{"formula": "Ga2NiO4", "sg": "I4/mmm, No. 139", "xc": "ML-r²SCAN+U shifted to the HSE06 gap", "ordinary-ray index of refraction at a wavelength of 589 nm": 1.97}
{"formula": "Y3AsO4", "sg": "P-43m, No. 215", "xc": "ML-DFT (r2SCAN)", "fraction of daylight transmitted by a 10-nm-thick film [%]": 91}